Surrogate-model predictions

Within estimated r2SCAN+rVV10, C2/m Pt3Si(10-1) on Fm-3m K2Te(110) (remark: this method failed a lab check: work of separation) is found to have a work of separation (WoS) of 1 J m-2. Pbcn Mo2C(101) on P4/mmm MnPt(110) was studied in estimated r2SCAN+rVV10, where its work of separation (WoS) equals 3.7 J m-2. Within estimated r2SCAN+rVV10, Pm-3m K3OI(100) on Cmce Bi2TeO6(010) is found to have a work of separation (WoS) of 1.8 J m-2. a tetragonal Nb4O5(201)/tetragonal Sn(100) stack was studied in estimated r2SCAN+rVV10, where its work of separation (WoS) equals 1.3 J m-2. Within estimated r2SCAN+rVV10, a fcc Pt(111)/cubic Mo3Si(110) stack is found to have a work of separation (WoS) of 5.1 J m-2. Within estimated r2SCAN+rVV10, a hexagonal AuSn(10-11)/hexagonal Cd(0001) stack is found to have a work of separation (WoS) of 1.3 J m-2. Within estimated r2SCAN+rVV10, a rhombohedral KNdS2(10-11)/cubic BaF2(111) stack is found to have a work of separation (WoS) of 0.5 J m-2. Within estimated r2SCAN+rVV10, R-3m Ti5Al2C3(0001) on P63/mmc YSF(0001) (remark: this method failed a lab check: work of separation) is found to have a work of separation (WoS) of 1.5 J m-2. Fm-3m ScB12(100) on Fd-3m NdPt2(110) was studied in estimated r2SCAN+rVV10, where its work of separation (WoS) equals 3.4 J m-2. CuZn(110) in contact with Sr-terminated SrHfO3(101) was studied in estimated r2SCAN+rVV10 (remark: this method failed a lab check: a work of adhesion's change between two substrates), where its interfacial cleavage energy equals 1 J m-2. Within estimated r2SCAN+rVV10, an α-GaGeTe(0001)/tetragonal BaS3(101) stack is found to have a work of separation (WoS) of 0.3 J m-2. a cubic LuMg(110)/fcc Cu(111) stack was studied in estimated r2SCAN+rVV10, where its work of separation (WoS) equals 3 J m-2.